Estimates from a network trained on simulations for real and hypothetical materials:

Calculations on CaPtO₃ (110)/Y₃Al₅O₁₂ (110) with ML-r²SCAN+rVV10 yield an interface dipole potential of 1.25 eV.
With ML-r²SCAN+rVV10, we obtain for NbAs (001)/SiB₃ (110), fit 2 an interface dipole potential of -0.06 eV.
Calculations on Zr₂Ni (101)/YOF (0001) with ML-r²SCAN+rVV10 yield an interface dipole potential of 1.07 eV.
Calculations on TlF₃ (101)/hexagonal CdSe (112̄0) with ML-r²SCAN+rVV10 yield an interface dipole potential of 1.18 eV.
Calculations on GaGeTe (0001)/AcOBr (001) with ML-r²SCAN+rVV10 yield an interface dipole potential of -0.04 eV.
Calculations on ZnSb (010)/monoclinic HfO₂ (111̄) with ML-r²SCAN+rVV10 yield an interface dipole potential of 0.35 eV.
With ML-r²SCAN+rVV10, we obtain for Fm-3m Rh2P(111) on I4/mmm Na2HgO2(001), fit 2 an interface dipole potential of 1.90 eV.
With ML-r²SCAN+rVV10, we obtain for NdHg (100)/SrSnO₃ (010) an interface dipole potential of -0.14 eV.
Calculations on orthorhombic SrZrO₃ (001)/YScO₃ (001) with ML-r²SCAN+rVV10 yield an interface dipole potential of -0.21 eV.
With ML-r²SCAN+rVV10, we obtain for Fm-3m CaO(100) on Fm-3m SrO(100) an interface dipole potential of 0.17 eV.
With ML-r²SCAN+rVV10, we obtain for Al₂Ge₂O₇ (111̄)/Li₂P₃ (111) (Fmmm) an interface dipole potential of 0.85 eV.
Calculations on Ag₂F (011̄1)/BaPtN₂ (001) (P4/nmm) with ML-r²SCAN+rVV10 yield an interface dipole potential of 2.47 eV.
Calculations on Pmmn CuTe(001) on Pa-3 RuS2(100) with ML-r²SCAN+rVV10 yield an interface dipole potential of -0.33 eV.
With ML-r²SCAN+rVV10, we obtain for Nb (110)/Rb₂CaH₄ (001) an interface dipole potential of 3.97 eV.
With ML-r²SCAN+rVV10, we obtain for Zr (0001)/SrO (100) an interface dipole potential of 3.85 eV.
With ML-r²SCAN+rVV10, we obtain for Rb₂PtS₂ (001)/trigonal La₂O₃ (011̄1), fit 3 an interface dipole potential of -1.03 eV.